Estimates for ideal, clean interfaces

Pm-3m PrMg(100) on Fm-3m LiH(100) by surrogate r²SCAN+rVV10 (remark: this method failed a lab check: work of separation) -> work of interfacial separation 0.67 J/m2
Sr$_3$GaN$_3$(0001) [P6$_3$/m] covered by Ti$_4$O$_5$(101) [I4/m] by surrogate r²SCAN+rVV10 (remark: this method failed a lab check: work of separation) -> work of interfacial separation 2.66 J/m2
RbF(100) [Fm$\bar{3}$m] covered by PbI$_2$(0001) [P6$_3$mc] by surrogate r²SCAN+rVV10 -> work of interfacial separation 0.16 J/m2
R-3c LaCuO3(10-14) on Fd-3m LuRh2(110) by surrogate r²SCAN+rVV10 -> work of interfacial separation 4.81 J/m2
AgGaSe$_2$(101) [I$\bar{4}$2d] covered by Na$_3$OCl(110) [Pm$\bar{3}$m] by surrogate r²SCAN+rVV10 -> work of interfacial separation 0.7 J/m2
Pm-3m TbMg(110) on Fm-3m CeO2(110) by surrogate r²SCAN+rVV10 (remark: this method failed a lab check: work of separation) -> work of interfacial separation 2.7 J/m2
Os(0001) on Ta-ended Ta2AlC(0001) (211 MAX structure) by surrogate r²SCAN+rVV10 (remark: this method has passed no lab check, and failed one on pairs that react) -> work of separation (WoS) 6.06 J/m2
NbGa$_3$(112) [I4/mmm] covered by Ga(001) [Cmce] by surrogate r²SCAN+rVV10 -> work of interfacial separation 1.77 J/m2
Ta(110) in contact with MgCO$_3$(10$\bar{1}$4) by surrogate r²SCAN+rVV10 (remark: this method failed a lab check: a work of adhesion's change between two substrates) -> work of separation (WoS) 0.72 J/m2
Sc$_2$Si$_2$O$_7$(010) [C2/m] covered by RbCl(100) [Fm$\bar{3}$m] by surrogate r²SCAN+rVV10 -> work of interfacial separation 0.8 J/m2
CuNbO$_3$(110) [C2/m] covered by KAs(001) [P2$_1$2$_1$2$_1$] by surrogate r²SCAN+rVV10 -> work of interfacial separation 0.89 J/m2
KHoS$_2$(10$\bar{1}$4) [R$\bar{3}$m] covered by Ni$_3$Se$_2$(10$\bar{1}$1) [R32] by surrogate r²SCAN+rVV10 (remark: this method failed a lab check: work of separation) -> work of interfacial separation 0.96 J/m2